Estimates for ideal, clean interfaces

Crystal & Method & Remark & W_sep [J/m^2] \\
\hline
tetragonal LaCuOS(001) with a L12 NbRh3(111) overlayer & surrogate r2SCAN+rVV10 & this method failed a lab check: work of separation & 2.13 \\
rhombohedral La4Ti3O12(0001) with a tetragonal VNi3(112) overlayer & surrogate r2SCAN+rVV10 & this method failed a lab check: work of separation & 1.64 \\
tetragonal NdOBr(001) with a cubic BaSnO3(110) overlayer & surrogate r2SCAN+rVV10 & - & 0.72 \\
tetragonal Pd4Se(100) with a rhombohedral B13C2(01-12) overlayer & surrogate r2SCAN+rVV10 & - & 4.44 \\
tetragonal CuAu(101) with a cubic YP(100) overlayer & surrogate r2SCAN+rVV10 & - & 1.6 \\
monoclinic Cu2SiS3(010) with a cuprite Cu2O(110) overlayer & surrogate r2SCAN+rVV10 & - & 1.13 \\
Pm-3m TiTc(110) on I4/mcm Ta2Si(211) & surrogate r2SCAN+rVV10 & - & 5.08 \\
Im-3m V(110) on C2/m Ni3Sn4(100) & surrogate r2SCAN+rVV10 & - & 3.61 \\
rutile RuO2(110) with a trigonal PtSe2(0001) overlayer & surrogate r2SCAN+rVV10 & - & 0.48 \\
P-6m2 MoC(10-10) on Fm-3m HoS(100) & surrogate r2SCAN+rVV10 & - & 2.15 \\
interface between Ti(0001) and NbN(110) & surrogate r2SCAN+rVV10 & this method has passed no lab check, and failed one on pairs that react & 4.63 \\
hexagonal SrPd5(10-10) with a TaN(10-10) (P-62m) overlayer & surrogate r2SCAN+rVV10 & - & 4.28 \\
Pm-3m NdCd(110) on C2/m CuAl(10-1) & surrogate r2SCAN+rVV10 & - & 2.3 \\
cubic TiW(110) [bcc (110)] with a cubic YB12(110) overlayer & surrogate r2SCAN+rVV10 & - & 5.48 \\
Fm-3m Ni(111) on C2/m TiO(201) & surrogate r2SCAN+rVV10 & - & 3.26 \\
rock-salt LuN(100) with a trigonal SiO2(01-11) overlayer & surrogate r2SCAN+rVV10 & - & 2 \\
tetragonal BaSrTi2O6(100) [perovskite (110)] with an orthorhombic ScGe(111) overlayer & surrogate r2SCAN+rVV10 & this method failed a lab check: work of separation & 1.81 \\
trigonal ThCu2P2(0001) with a hexagonal MgB2(10-11) overlayer & surrogate r2SCAN+rVV10 & this method failed a lab check: work of separation & 1.48 \\
hexagonal BaAgP(0001) with an orthorhombic Y3TaO7(110) overlayer & surrogate r2SCAN+rVV10 & - & 0.59 \\
cubic Ir(100) with an orthorhombic FeB(210) overlayer & surrogate r2SCAN+rVV10 & - & 4.9 \\
orthorhombic BaPd(010) with an orthorhombic FeAl3Si2(110) overlayer & surrogate r2SCAN+rVV10 & - & 1.77 \\
Fm-3m TaC(100) on R-3m Ti5Al2C3(0001) & surrogate r2SCAN+rVV10 & - & 3.86 \\
tetragonal BiOF(001) with a PbFCl-type BaHCl(001) overlayer & surrogate r2SCAN+rVV10 & - & 0.31 \\
A15 Cr3Si(110) with an orthorhombic Mo2C(101) overlayer & surrogate r2SCAN+rVV10 & - & 5.59 \\
rhombohedral KLuS2(0001) with a trigonal La2O3(0001) overlayer & surrogate r2SCAN+rVV10 & - & 0.29 \\
P6/mmm AlB2(10-12) on R-3m B6P(10-11) & surrogate r2SCAN+rVV10 & this method failed a lab check: work of separation & 2.72 \\
rhombohedral Sr2NI(10-14) with a bcc W(111) overlayer & surrogate r2SCAN+rVV10 & this method failed a lab check: work of separation & 1.8 \\
La(111) on TiB(101) (FeB structure) & surrogate r2SCAN+rVV10 & this method has passed no lab check, and failed one on pairs that react & 2.94 \\
P42/mnm RuO2(101) on I-4 InPS4(100) & surrogate r2SCAN+rVV10 & this method failed a lab check: work of separation & 0.6 \\
tetragonal BiOI(001) with a bcc Na(100) overlayer & surrogate r2SCAN+rVV10 & this method failed a lab check: work of separation & 0.62 \\
trigonal PtSe2(0001) with a hexagonal Zr(0001) overlayer & surrogate r2SCAN+rVV10 & - & 2.33 \\
perovskite GdGaO3(110) with a cubic C(110) overlayer & surrogate r2SCAN+rVV10 & - & 1.05 \\